# ML estimates for real and hypothetical materials

1. In₀.₅Ga₀.₅As₀.₉₃₇₅Sb₀.₀₆₂₅/Al₀.₀₆₂₅In₀.₉₃₇₅P heterojunction grown on In₀.₇₅Al₀.₂₅As(001): ML-HSE06 + SOC (remark: this method failed a lab check) hole barrier from the first layer into the second 0.48 eV
2. Ge/Ge₀.₂₈₁₂₅Si₀.₇₁₈₇₅ heterojunction grown on Si(001): ML-HSE06 + SOC (remark: this method failed a lab check) hole barrier from the first layer into the second 0.77 eV